Estimated by a model fitted to DFT

ML-predicted HSE06 run on orthorhombic Si2N2O, S_O substitution beside Hf in place of one Si atom finished: stabilization energy of the pair in Hf_Si(-2) + S_O(0) → Hf_Si–S_O(-2) = 1.05 eV
estimated HSE06 run on wurtzite AlN, 1NN complex of a single Sr atom replacing Al with substitutional Si on the N site finished: charge-conserving binding energy for Si_N(+2) + Sr_Al(0) → Si_N–Sr_Al(+2) = 3.22 eV